Surrogate-model predictions

ML-r²SCAN+rVV10 predicts that Fddd Ag2SeO4(111) on R-3m MgCN2(01-12) has a work of separation of 0.7 J/m².
ML-r²SCAN+rVV10 predicts that hexagonal SrAg5(0001) on cubic CoSi2(111) has a work of separation of 2.2 J/m².
ML-r²SCAN+rVV10 predicts that orthorhombic IrSi(101) on cubic Xe(111) (remark: this method failed a lab check: work of separation) has a work of separation of 0.3 J/m².
ML-r²SCAN+rVV10 gives tetragonal Ta5Si3(110) on fcc Au(110) a work of separation of 3.9 J/m².
ML-r²SCAN+rVV10 gives P-6m2 ZrTe(10-11) on Pnma Ni2Si(001) a work of separation of 3.1 J/m².
ML-r²SCAN+rVV10 predicts that I4/mcm Fe2B(211) on I4/mcm Ta2B(211) has a work of separation of 4.9 J/m².
ML-r²SCAN+rVV10 gives orthorhombic PtO2(100) on tetragonal ZnSnP2(110) a work of separation of 2.7 J/m².
ML-r²SCAN+rVV10 predicts that Pm-3m LaCd(110) on P213 ZrOS(110) (remark: this method failed a lab check: work of separation) has a work of separation of 1.9 J/m².